Estimated by a model fitted to DFT

crystal	space group	system	functional	remark	result
aluminum nitride (AlN)	-	pair made of germanium substituting for aluminum and indium substituting for aluminum	ML-estimated DFT-HSE06	shallow levels aren't counted	(+/-) CTL below the CBM 0.92 eV
magnesium oxide (MgO)	-	pair made of carbon substituting for oxygen and nitrogen substituting for oxygen	surrogate DFT-HSE06	shallow levels aren't counted	(5+/3+) CTL below the CBM 5.53 eV
ordered Hf0.5Zr0.5O2	Pc	pair made of gallium substituting for hafnium and an oxygen-on-hafnium antisite, chemically ordered alloy	surrogate DFT-HSE06	shallow levels aren't counted	(5-/6-) CTL below the CBM 0.21 eV
wurtzite GaN	P63mc	Ag on Ga's site next to a vacancy of N	estimated DFT-HSE06	shallow levels aren't counted	(2+/+) CTL below the CBM 3.11 eV
cubic diamond (C)	-	pair made of a substitutional aluminum atom and a substitutional chlorine atom	ML-estimated DFT-HSE06	shallow levels aren't counted	(+/0) CTL below the CBM 2.13 eV
monoclinic HfO2	-	pair made of indium substituting for hafnium and a native oxygen interstitial	estimated DFT-HSE06	shallow levels aren't counted	(-/3-) CTL below the CBM 2.99 eV
β-N4Si3	-	pair made of silver substituting for silicon and yttrium substituting for silicon	ML-DFT-HSE06	shallow levels aren't counted	(-/2-) CTL below the CBM 4.27 eV
zinc oxide (ZnO)	-	pair made of magnesium substituting for zinc and phosphorus substituting for oxygen	ML-DFT-HSE06	shallow levels aren't counted	(+/0) CTL below the CBM 1.51 eV